Estimated by a model fitted to DFT

formula & method & work of separation (WoS) [J/m²] \\
\hline
orthorhombic silver(III) oxide (010) with a rhombohedral lanthanum aluminate (01-12) overlayer & estimated r2SCAN+rVV10 & 2.1 \\